Properties predicted by machine learning (not calculations):

Task: estimate the ML-r2SCAN+rVV10 result for orthorhombic Na2PdBr5 (#63).
Answer: ρ 4.0 g cm⁻³